Zr3TiAu (#116)
functional: ML-r²SCAN
rigidity modulus: 42.2 GPa

MgGa2Se2S2 (#166), point defect As_Se, growth conditions giving the lowest defect formation energy
functional: ML-r2SCAN+rVV10 with HSE06 band edges
remark: further charges may be stable
formation energy ΔEf with the Fermi level at the center of the bandgap: 0.89 eV

CuAg2As3Pt3Se6 (#191)
functional: ML-r2SCAN+rVV10
rigidity modulus: 26.7 GPa

interface of PbHfO3 with SrHfO3 on BaHf0.25Ti0.75O3(001)
functional: an ML model of a dielectric-dependent hybrid+SOC
remark: this method failed a lab check
conduction-band offset (SrHfO3 minus PbHfO3): 1.97 eV

crystalline Ni3Pt on amorphous HfO2 with 2 O/nm² between them
functional: ML-r²SCAN
remark: a learned potential made the glass
rigid work of separation: 1.94 J m-2

Y12ScCd45 (R3m)
functional: ML-r²SCAN
B0: 63 GPa

Pb2LaSbO6 (#15)
functional: ML-r2SCAN+rVV10
B0: 100 GPa

Mg27.8Sc17.9Y4O29.7N20.6 glass
functional: ML-r2SCAN+rVV10
remark: a learned potential made the glass
ρ: 3.45 g/cc

TlBi6FeGe4N18 (#164)
functional: ML-r2SCAN+rVV10
formation energy per atom: 0.20 eV atom⁻¹

LaIn7N8 (Fm-3m), (211) surface
functional: ML-r²SCAN
surface energy: 1.11 J m-2

Ra3Eu2O6 (#136)
functional: ML-HSE06
predicted E_gap: 2.86 eV

CeCrSbO6 (#163), chromium diffusion via vacancies, ion charge: 3, path: the easiest
functional: ML-HSE06 on a learned potential's paths
migration energy ΔEm: 3.21 eV